These calculated values have been blurred a little, so none is exact

bulk 2H-MoS2, 0 state of interstitial Zn by approximate r2SCAN -> migration enthalpy (within the (0 0 1) plane) 1.24 eV
AlAs [F-43m], Cr migration by the interstitial mechanism, zinc-blende, charge +1, unpaired electrons: 5 by approximate r2SCAN -> migration barrier (in all three dimensions) 0.92 eV
Ga2O3 [C2/m], Cu migration by the interstitial mechanism, β-phase, charge +1 by approximate r2SCAN -> diffusion barrier (along [0 1 0]) 0.11 eV
Y3Al5O12 [Ia-3d], migration of interstitial Au, garnet, charge -1 by approximate r2SCAN (remark: r2SCAN's barrier changed by +0.37 eV from the smaller supercell to the larger, so it may not be converged in the cell's size; In r2SCAN a form with the displaced host atom further from the guest, or the host further rearranged, lies up to 0.9 eV below the lowest compact form) -> activation energy for migration (in all three dimensions) 1.51 eV
Al2O3 [R-3c], interstitial H in the +1 charge state, corundum by approximate r2SCAN -> rate-limiting migration barrier (in all three dimensions) 0.45 eV
bixbyite Y2O3, interstitial Pt atoms with charge 0 by approximate HSE06 -> diffusion barrier (in all three dimensions) 1.6 eV
SiC [P63mc], migration of interstitial Ni, 4H, charge 0 by approximate r2SCAN -> energy barrier for diffusion (excluding formation) (within the (0 0 1) plane) 1.73 eV
SnO2 [P42/mnm], Ta migration by the interstitial mechanism, rutile, charge +3 by approximate r2SCAN (remark: At the lowest form or the saddle a carrier is only weakly bound, and spreads over much of the supercell) -> migration barrier (within the (0 0 1) plane) 1.74 eV